Estimates only: a machine-learned model predicted what each named method would give, and no value below is a calculation or measurement. Some random noise has been added.

Surrogate HSE06 predicts the pairwise binding energy for a complex of substitutional Cu on the Sn site and the Bi-on-O substitution at nearest-neighbour separation in rutile SnO2 (remark: all defects neutral) to be about 5.0 eV.
Surrogate HSE06 predicts the total binding energy (energy released on assembling the neutral cluster from isolated neutral defects) for a cluster of three Be and one Ga substituted next to a vacancy in Si (Fd-3m) to be 5.8 eV.
For Ti(0001) in contact with AlF3(10-10) (rhombohedral trifluoride structure) across an interface containing 5.0 atoms of Cr per square nanometre (remark: not checked against measurements), the relaxed work of separation (impurity left on the energetically preferred surface) at the surrogate r2SCAN level of theory is about 1.09 J/m2.
With surrogate HSE06, the pairing energy (isolated neutral defects minus neutral pair, positive if bound) for the first-neighbour pair formed by S substituting for Mo and H occupying one Mo site in monolayer MoTe2 is 1.4 eV.
Entry for As substituting for Si at the junction of Er and Si(110) (remark: an idealized interface): surrogate r2SCAN bulk-to-interface segregation energy = about -1.2 eV.
Estimated segregation energy (final minus initial energy as the dopant leaves the semiconductor interior for the best interface site) for the B-on-Si substitution placed at the RhGa (relaxed from COD 1540930)-on-Si(001) interface (remark: an idealized interface) (surrogate r2SCAN): -0.70 eV.
Going by surrogate r2SCAN, the film-substrate work of separation (including relaxation, with the impurity remaining on the surface where it is more stable) for the Y(0001)/TaN(10-11) (ε-TaN structure) stack with 7.2 atoms/nm² of S between the layers (remark: not checked against measurements) should be 2.5 J/m².
Next is bixbyite Sc2O3 with interstitial S sitting right next to an extra F atom between lattice sites, where surrogate HSE06 puts the pair binding energy (energy of the isolated neutral defects minus that of the neutral pair) at about 1.04 eV.
